Estimates, from a fitted model

Table. ML-estimated characteristic Debye temperature [K].
Sr2CuTe0.62W0.38O6 398
CaP2Pt2 243
Ba2Nd0.12Mn0.88MoO6 396
Ga0.06Fe0.94 443
CrSSb [P213] 302
CuHg2Pt 162
Cu2NiTe2 202
CNbO2Rh2 407
N2NiS2Si2 423
NTe 190
Bi3GeMn 122
ZrCr2Cd2GeO12 363
GdHf15TaGaSn12 255
As2BaTe2 176
AgAl0.05Ga0.95Te2 181
P4PrSb12 225
LaSb2Ag0.194Cu0.776 [P4/nmm] 239
CNb2Rh 392
AlBa2O6Re 450
Mo0.6Pt0.4 376
Ge3InPd 245
Ti0.69Ru1.31 374
AsCsF18Zr3 244
HfNbPr 176
Ni0.85V1.8Sb0.2Se4 263
HoPd2Si [Fm-3m] 249
EuNi2Sn 217
Cu4HgLu 247
As2RbRh2 227
Cd3V 244
PZn 380
Re0.7Mo0.3 [P42/mnm] 363